Machine-learning estimates, not calculations

Calculations on lanthanum copper oxysulfide (001)/lanthanum oxychloride (001) with ML-estimated r2SCAN+rVV10 yield a work of separation per unit area of 0.7 J m⁻².
Calculations on calcium zirconate (100)/sodium chloride (100) with ML-estimated r2SCAN+rVV10 yield a work of separation per unit area of 0.5 J m⁻².
Calculations on titanium disilicide (021) (Cmcm)/antimony telluride (0001) with ML-estimated r2SCAN+rVV10 (remark: this method failed a lab check: work of separation) yield a work of separation per unit area of 0.5 J m⁻².
With ML-estimated r2SCAN+rVV10, we obtain for ScPd₃(111)/SiGe(110) (remark: this method failed a lab check: work of separation) a work of separation per unit area of 2.9 J m⁻².
Calculations on titanium disilicide (001) (Fddd)/BaAgSb(112̄0) with ML-estimated r2SCAN+rVV10 (remark: this method failed a lab check: work of separation) yield a work of separation per unit area of 1.4 J m⁻².
With ML-estimated r2SCAN+rVV10, we obtain for CaMg₂As₂(101̄1)/La₂GeI₂(0001) a work of separation per unit area of 0.3 J m⁻².
Calculations on LuRh₂(111)/TiIr₃(111) with ML-estimated r2SCAN+rVV10 yield a work of separation per unit area of 4.8 J m⁻².
Calculations on Mo₃Ge(100)/dicobalt silicide (001) with ML-estimated r2SCAN+rVV10 yield a work of separation per unit area of 4.3 J m⁻².
Calculations on the strontium(001)–nickel monosilicide (210) interface with ML-estimated r2SCAN+rVV10 (remark: this method has passed no lab check, and failed one on pairs that react) yield an interface separation energy of 2.2 J m⁻².
With ML-estimated r2SCAN+rVV10, we obtain for Nb₄O₅(100)/aluminum(100) a work of separation per unit area of 2.7 J m⁻².
With ML-estimated r2SCAN+rVV10, we obtain for niobium arsenide (103)/cesium azide (110) (remark: this method failed a lab check: work of separation) a work of separation per unit area of 0.2 J m⁻².
Calculations on actinium(100)/LaRu₂(111) with ML-estimated r2SCAN+rVV10 yield a work of separation per unit area of 2.2 J m⁻².
With ML-estimated r2SCAN+rVV10, we obtain for cobalt aluminide (110)/barium stannate (110) (remark: this method failed a lab check: work of separation) a work of separation per unit area of 2.2 J m⁻².
With ML-estimated r2SCAN+rVV10, we obtain for HoHg(111)/molybdenum diboride (101̄4) a work of separation per unit area of 2.7 J m⁻².
With ML-estimated r2SCAN+rVV10, we obtain for Ba₃W₂O₉(011̄2)/zinc telluride (110) a work of separation per unit area of 0.5 J m⁻².
Calculations on YbIn(110)/rhenium(101̄1) with ML-estimated r2SCAN+rVV10 yield a work of separation per unit area of 3.2 J m⁻².
Calculations on P-3m1 Ge2Sb2Te5(0001) on I-42d SiO2(110) with ML-estimated r2SCAN+rVV10 yield a work of separation per unit area of 0.3 J m⁻².
Calculations on Mo₃Ga(110)/dicobalt boride (211) with ML-estimated r2SCAN+rVV10 yield a work of separation per unit area of 4.6 J m⁻².
With ML-estimated r2SCAN+rVV10, we obtain for VTc(100)/lithium zinc nitride (100) (remark: this method failed a lab check: work of separation) a work of separation per unit area of 3.7 J m⁻².
Calculations on antimony(0001)/Pd₁₃Te₃(111) with ML-estimated r2SCAN+rVV10 yield a work of separation per unit area of 1.9 J m⁻².
Calculations on hafnium digermanide (010)/calcium sulfide (100) with ML-estimated r2SCAN+rVV10 (remark: this method failed a lab check: work of separation) yield a work of separation per unit area of 0.6 J m⁻².
Calculations on MgAg(111)/yttrium tetraboride (100) with ML-estimated r2SCAN+rVV10 yield a work of separation per unit area of 2.2 J m⁻².
With ML-estimated r2SCAN+rVV10, we obtain for palladium ditelluride (0001)/copper zinc silicon sulfide (010) (remark: this method failed a lab check: work of separation) a work of separation per unit area of 0.4 J m⁻².
With ML-estimated r2SCAN+rVV10, we obtain for iridium oxide (101)/Nb₅Se₄(110) a work of separation per unit area of 2.3 J m⁻².
With ML-estimated r2SCAN+rVV10, we obtain for Nb₂Se(100)/cubic zinc sulfide (110) (remark: this method failed a lab check: work of separation) a work of separation per unit area of 1 J m⁻².
Calculations on scandium diboride (0001)/cubic germanium telluride (110) with ML-estimated r2SCAN+rVV10 (remark: this method failed a lab check: work of separation) yield a work of separation per unit area of 2.3 J m⁻².
Calculations on the ruthenium(0001)–yttrium fluoride (010) interface with ML-estimated r2SCAN+rVV10 (remark: this method failed a lab check: a work of adhesion's change between two substrates) yield an interface separation energy of 0.4 J m⁻².
Calculations on iridium(100)/barium selenide (100) with ML-estimated r2SCAN+rVV10 (remark: this method failed a lab check: work of separation) yield a work of separation per unit area of 1.6 J m⁻².
With ML-estimated r2SCAN+rVV10, we obtain for tin(101)/Sr₄P₂O(001) (remark: this method failed a lab check: work of separation) a work of separation per unit area of 1 J m⁻².
Calculations on CoPt(101)/In₆WO₁₂(0001) with ML-estimated r2SCAN+rVV10 (remark: this method failed a lab check: work of separation) yield a work of separation per unit area of 1.2 J m⁻².
Calculations on zinc gallium selenide (100)/rhombohedral lanthanum aluminate (011̄2) with ML-estimated r2SCAN+rVV10 yield a work of separation per unit area of 0.4 J m⁻².
Calculations on InGaAs₂(100) [zincblende (110)]/boron(101̄1) with ML-estimated r2SCAN+rVV10 yield a work of separation per unit area of 1.8 J m⁻².